Values estimated by a neural network for known or invented materials (not simulated directly).

A dilute Tc solute in fcc platinum was studied in ML-DFT-r2SCAN, where its E_sol relative to the pure solute element equals -1.0 eV.